Note: every value here is a machine-learned estimate of the named method's result; none was calculated or measured. Some random noise has been added.

For Ba at a site normally held by Si and Co at an interstitial site side by side in SiGe, the surrogate HSE06 neutral-state binding energy is 2.38 eV.
For a system consisting of a vacant site bordered by one Be in substitutional positions in silicon with the Pt interstitial attached, the surrogate HSE06 incremental binding energy (separate cluster and interstitial minus the combined complex, all neutral) is about 4.5 eV.
In surrogate HSE06, the neutral-state binding energy associated with the 1NN complex of the Si vacancy with substitutional Be on the Ge site in SiGe (F-43m) is 1.1 eV.
The surrogate HSE06 prediction for the pair binding energy (energy of the isolated neutral defects minus that of the neutral pair) of the Nb_i defect directly beside the Na_i defect in Si (Fd-3m) is 1.0 eV.
Note that the surrogate HSE06 pairing energy (isolated neutral defects minus neutral pair, positive if bound) for the 1NN complex of P on the Ge sublattice with a substitutional Re atom in germanium is 1.85 eV.
We report the surrogate HSE06 capture energy (drop in energy on adding one neutral interstitial to the neutral cluster) for the complex formed when the Ta_i defect joins a single B4V defect in silicon as about 4.6 eV.
Surrogate HSE06 | a single Mg atom replacing Si in the first coordination shell of interstitial Cr in silicon | binding energy (cost of moving the two defects far apart, all species neutral) | about 1.8 eV
With the surrogate HSE06 functional, the pair dissociation energy (energy needed to split the neutral pair into isolated neutral defects) for As occupying one Si site in the first coordination shell of an extra O atom between lattice sites in SiGe (F-43m) works out to about 0.2 eV.
Estimated binding energy (separated minus paired, all defects neutral) for the Ag-on-Ge substitution next to Ti at a site normally held by Ge in germanium (surrogate HSE06): about 0.89 eV.
Modelling the defect in Si (Fd-3m) made by adding an extra Nb atom between lattice sites to a complex of one vacancy and one Bi on adjoining lattice sites with surrogate HSE06, one finds that the capture energy (drop in energy on adding one neutral interstitial to the neutral cluster) is 2.27 eV.
For the total neutral-cluster binding energy for a monovacancy with three Si and one P substituted in its first shell in germanium, the surrogate HSE06 value is 1.6 eV.
